Calculated results with some random noise added

* monoclinic HfO₂ in P2₁/c, Sc_{Hf}-Sr_{Hf} associate: approximate HSE06 hybrid DFT pairing energy for Fermi energy at the conduction band edge (> 0 is attractive) -0.16 eV
* diamond cubic Si in Fd-3m, C on Si's site next to Te on Si's site: approximate HSE06 hybrid DFT pairing energy for C_{Si}⁰ + Te_{Si}⁺ → (C_{Si}–Te_{Si})⁺ (> 0 is attractive) 0.66 eV